Formula; Space group; Functional; Phonon-limited resistivity at 300 K [μΩ cm]
In8 Ni14 Sn7 Zr3; Fm-3m; ML-PBEsol+SOC; 42.4
Na3Ta2Ti2Si6Ni6; Pmm2; ML-r²SCAN; 60
N8 Sc5 Zr3; R-3m; ML-r²SCAN; 11.7
C9 Cs1 Sc18; P-31m; ML-r²SCAN; 57
Ga2 Sn3 Sr2; C2/m; ML-r²SCAN; 49
La2Ga2AsIrRh2; P-4m2; ML-r²SCAN; 49
Mo1 Nb4 Sb4; Fd-3m; ML-r²SCAN; 93
La2 Si1 Te7; Cmmm; ML-GGA-PBEsol; 39.2